| compound | space group | functional | spectral reflectance R(λ) at 450 nm [%] |
|---|---|---|---|
| Li2AuIn | P4/mmm | ML-r2SCAN | 73.1 |
| tetragonal GaNbZr₂ | P4/mmm, #123 | ML-r2SCAN | 53.5 |
| tetragonal GaPt₄Co₄ | I4/mmm, #139 | ML-r2SCAN | 60.0 |
| cubic IrCoTi₂ | Fm3̄m, #225 | ML-r2SCAN | 54.2 |
| Sr2NiAu4Al3 | P-4m2 | ML-r2SCAN | 64.0 |
| hexagonal RhCo₃Sc₂ | P6₃/mmc, #194 | ML-r2SCAN | 56.3 |
| rhombohedral Zn₄AuCuPd₂ | R3̄m, #166 | ML-r2SCAN | 43.9 |
| orthorhombic AlAg₅Yb₆ | Cmmm, #65 | ML-r2SCAN | 49.8 |
| tetragonal Al₄WIr₃La₂ | P4̄m2, #115 | ML-r2SCAN | 53.8 |
| rhombohedral LaPuSeS | R3m, #160 | ML-r2SCAN+rVV10 | 20.6 |
| tetragonal Ca₆P₃O₂ | I4/mmm, #139 | ML-r2SCAN | 20.7 |
| La2NiRhBi4 | P-4m2 | ML-r2SCAN+rVV10 | 43.1 |
| orthorhombic Pd₃Mg₃Li₃Si₂P | Imm2, #44 | ML-r2SCAN | 38.6 |
| tetragonal Al₅CuSn | P4/mmm, #123 | ML-r2SCAN | 80.6 |
| tetragonal Al₈ZnNi₂ | P4/mmm, #123 | ML-r2SCAN | 68.8 |
| tetragonal Ag₄NiLa₅ | P4/mmm, #123 | ML-r2SCAN | 49.7 |
| orthorhombic FeTi₃Ba₄ | Pmm2, #25 | ML-r2SCAN | 50.2 |
| LaRh6Y4 | I23 | ML-r2SCAN | 50.4 |
| monoclinic BiPd₆Ba₂Sb | C2/m, #12 | ML-r2SCAN | 49.0 |
| orthorhombic HfLa₃O₄ | Cmmm, #65 | ML-r2SCAN | 46.1 |
| tetragonal Ru₅Sn₅Ti₃Sc₂ | P4̄n2, #118 | ML-r2SCAN | 52.7 |
| PtCu2F | I-4m2 | ML-r2SCAN | 47.2 |
| monoclinic Sn₅GeS₆ | C2/m, #12 | ML-r2SCAN+rVV10 | 61.3 |
| tetragonal ZrGaN₂ | P4/mmm, #123 | ML-r2SCAN | 24.3 |
| monoclinic Na₃Ga₂Ge₆Pd₃ | P2/m, #10 | ML-r2SCAN | 50.8 |
| monoclinic V₄Mn | C2/m, #12 | ML-r2SCAN | 55.2 |
| Ca6AgRu5 | P2/m | ML-r2SCAN | 50.9 |
| YMgZn4 | P6/mmm | ML-r2SCAN | 49.8 |
| cubic Al₁₂PdY₄ | Im3̄m, #229 | ML-r2SCAN | 58.9 |
| tetragonal Pt₃PdBiSnIn | I4, #79 | ML-r2SCAN | 55.2 |
| monoclinic NbTiS₄ | P2/m, #10 | ML-r2SCAN+rVV10 | 24.0 |
| tetragonal Zn₂Pd₉Sb | P4/mmm, #123 | ML-r2SCAN | 61.2 |